Estimated by a model fitted to DFT

hexagonal TiSe(10-10) grown on orthorhombic Te2SO7(110) by estimated r2SCAN+rVV10 (remark: this method failed a lab check: work of separation) → separation work 0.66 J m-2
cubic Nb(110) grown on orthorhombic SrZrO3(001) by estimated r2SCAN+rVV10 (remark: this method failed a lab check: work of separation) → separation work 2.06 J m-2
orthorhombic GeSe(100) grown on tetragonal CdAs2(110) by estimated r2SCAN+rVV10 → separation work 0.74 J m-2
tetragonal CaGeN2(100) grown on tetragonal ZnGeP2(100) by estimated r2SCAN+rVV10 → separation work 1.95 J m-2
cubic RbI(100) grown on hexagonal AlN(11-20) by estimated r2SCAN+rVV10 → separation work 0.41 J m-2
monoclinic NbSb2(001) grown on cubic LaPt2(100) by estimated r2SCAN+rVV10 → separation work 2.66 J m-2
cubic Ir3Ge7(110) grown on tetragonal FePt(101) by estimated r2SCAN+rVV10 → separation work 2.76 J m-2
P-3m1 Mg3Sb2(10-11) on Immm Na2PtO2(001) by estimated r2SCAN+rVV10 → separation work 0.91 J m-2
TiC(001) with a Cu3Au(111) overlayer by estimated r2SCAN+rVV10 (remark: this method has passed no lab check, and failed one on pairs that react) → ideal work of separation (W_sep) 2.14 J m-2
tetragonal ZrH2(101) grown on tetragonal PbTiO3(100) by estimated r2SCAN+rVV10 (remark: this method failed a lab check: work of separation) → separation work 1.76 J m-2
cubic YPt3(111) grown on hexagonal Pt2B(10-10) by estimated r2SCAN+rVV10 → separation work 3.67 J m-2
orthorhombic CaZrO3(010) grown on tetragonal BaMoO4(001) by estimated r2SCAN+rVV10 → separation work 1.5 J m-2